Surrogate-model predictions

tetragonal Nb3Si(100)/trigonal SiTe2(10-10) interface | surrogate r²SCAN+rVV10 | work of separation per unit area: 2.8 J m⁻²
hexagonal VP(10-10)/orthorhombic Fe3Al2Si4(001) interface | surrogate r²SCAN+rVV10 | work of separation per unit area: 3.4 J m⁻²
P6/mmm ScB2(10-11) on Pm-3m Ni3Ge(111) | surrogate r²SCAN+rVV10 | work of separation per unit area: 3.7 J m⁻²
bcc Mo(110)/cubic Tl2PtCl6(110) interface | surrogate r²SCAN+rVV10 (remark: this method failed a lab check: work of separation) | work of separation per unit area: 1.9 J m⁻²